Surrogate-model predictions

m-HfO2, interstitial Na atom next to an interstitial Cr atom by estimated DFT-HSE06 → binding energy (energy cost of separating the pair) for Cr_i^{×} + Na_i^{•} ⇌ (Cr_i–Na_i)^{•} 0.23 eV